Estimates from a network trained on simulations for materials that may not exist (not first-principles results):

When MgZnGe2AsP3 (space group P1) is calculated with ML-r2SCAN+rVV10, the predicted band gap is 1.45 eV.

When Ag2RhAlS4 (space group I4/mmm) is calculated with ML-DFT (r2SCAN), the plasma frequency is 0.64 eV.